Estimates for ideal, clean interfaces

Compound  Method  Remark  Result
cubic CoSi2(111)/bcc K(100)  ML-predicted r2SCAN+rVV10  -  interface separation energy 1.15 J/m²
cubic ScAuSn(100)/rock-salt LiF(100)  ML-predicted r2SCAN+rVV10  -  interface separation energy 0.32 J/m²
cubic BP(100)/tetragonal MgF2(100)  ML-predicted r2SCAN+rVV10  -  interface separation energy 0.46 J/m²
rutile CoF2(101)/tetragonal SnO2(100)  ML-predicted r2SCAN+rVV10  -  interface separation energy 1.56 J/m²
rock-salt KF(100)/loellingite FeAs2(101)  ML-predicted r2SCAN+rVV10  -  interface separation energy 0.3 J/m²
rhombohedral Ti5Al2C3(0001)/trigonal La2O3(0001)  ML-predicted r2SCAN+rVV10  this method failed a lab check: work of separation  interface separation energy 2.17 J/m²
trigonal Sc2C(01-11)/monoclinic CuAl(10-1)  ML-predicted r2SCAN+rVV10  -  interface separation energy 2.68 J/m²
α-Pt2Si(100)/orthorhombic PtGe2(010)  ML-predicted r2SCAN+rVV10  -  interface separation energy 2.27 J/m²
MAX-phase Ti2AlN(10-10)/cubic GaSb(110)  ML-predicted r2SCAN+rVV10  this method failed a lab check: work of separation  interface separation energy 1.05 J/m²
α-GaGeTe(0001)/rhombohedral Sr2NI(0001)  ML-predicted r2SCAN+rVV10  -  interface separation energy 0.17 J/m²
tetragonal FeNi(001)/hexagonal Pd2Ge(11-21)  ML-predicted r2SCAN+rVV10  -  interface separation energy 3.36 J/m²
hexagonal WC(10-10)/tetragonal NiF2(100)  ML-predicted r2SCAN+rVV10  this method failed a lab check: work of separation  interface separation energy 0.67 J/m²
trigonal Co2AlSi2(01-11)/orthorhombic Sb2S3(100)  ML-predicted r2SCAN+rVV10  this method failed a lab check: work of separation  interface separation energy 1.2 J/m²
Hf(0001) on BaF2(110) (fluorite structure)  ML-predicted r2SCAN+rVV10  this method failed a lab check: a work of adhesion's change between two substrates  work of interfacial separation per unit area 0.82 J/m²
Pm-3m ZrRh3(100) on P-421m BaTe3(001)  ML-predicted r2SCAN+rVV10  this method failed a lab check: work of separation  interface separation energy 2.76 J/m²
tetragonal AgTaF6(001)/rhombohedral YOF(0001)  ML-predicted r2SCAN+rVV10  -  interface separation energy 0.41 J/m²
hexagonal WC(11-20)/PuBr3-type DyCl3(021)  ML-predicted r2SCAN+rVV10  this method failed a lab check: work of separation  interface separation energy 0.93 J/m²
P63/mmc TaS2(0001) on I41md TaAs(001)  ML-predicted r2SCAN+rVV10  -  interface separation energy 2.78 J/m²
Fm-3m VN(100) on Pna21 BiInO3(110)  ML-predicted r2SCAN+rVV10  this method failed a lab check: work of separation  interface separation energy 0.92 J/m²
R32 Ni3S2(21-31) on I41/amd Zr9S2(101)  ML-predicted r2SCAN+rVV10  -  interface separation energy 3.03 J/m²
orthorhombic YF3(101)/rhombohedral RbLuO2(10-14)  ML-predicted r2SCAN+rVV10  -  interface separation energy 0.81 J/m²
P63/mmc Cd(0001) on Fm-3m K2SnCl6(111)  ML-predicted r2SCAN+rVV10  this method failed a lab check: work of separation  interface separation energy 0.28 J/m²
rhombohedral InSe(0001)/tetragonal KN3(100)  ML-predicted r2SCAN+rVV10  -  interface separation energy 0.22 J/m²
orthorhombic ZrTe5(010)/hexagonal Hf5Al3N(0001)  ML-predicted r2SCAN+rVV10  -  interface separation energy 1.68 J/m²